Estimated by a model fitted to DFT

Task: estimate the surrogate r2SCAN result for substitutional F on the C sublattice diffusing with a C vacancy, q = +1 in C (Fd-3m) (diamond-cubic).
Answer: migration energy 5.16 eV

Q: What does ML-estimated r2SCAN give for vacancy-mediated Be diffusion in ZnS (F-43m) (zinc-blende, on Zn's site, paired with a vacancy of Zn, charge -2)?
A: The migration barrier is 1.51 eV.

Task: estimate the ML-HSE06 result for the Lu interstitial in the +3 charge state in germanium.
Answer: migration enthalpy 1.62 eV

Q: What does ML-estimated r2SCAN give for the -3 state of La_B + V_B complex in cubic BN?
A: The kinetic barrier to long-range diffusion is 3.92 eV.

Task: estimate the estimated r2SCAN result for W_int, q = +4 in rhombohedral YOF.
Answer: energy barrier for diffusion (excluding formation) 1.89 eV

Q: What does ML-predicted r2SCAN give for the Te interstitial in the 0 charge state in GaN (P63mc) (wurtzite)?
A: The kinetic barrier to long-range diffusion is 1.3 eV.

Task: estimate the surrogate r2SCAN result for gallium migration by the interstitial mechanism in Si3N4 (P63/m) (β-phase, charge +3).
Answer: long-range migration barrier 0.13 eV

Q: What does ML-r2SCAN give for I on interstitial sites, q = +3 in ZnO (wurtzite)?
A: The migration barrier is 0.99 eV.

Q: What does estimated r2SCAN give for Re_i [+2] in wurtzite AlN?
A: The migration barrier is 2.32 eV.

Q: What does estimated r2SCAN give for the +1 state of Cl substituting N and migrating via a N vacancy in orthorhombic Si2N2O?
A: The energy barrier for diffusion (excluding formation) is 4.61 eV.

Task: estimate the ML-predicted r2SCAN result for vacancy-assisted Y on Ti sites (with V_Ti) in TiC (rock-salt).
Answer: migration barrier 5.01 eV

Q: What does estimated HSE06 give for Y_Hf + V_Hf complex in the -5 charge state in HfO2 (Pca21) (polar orthorhombic)?
A: The diffusion barrier is 2.9 eV.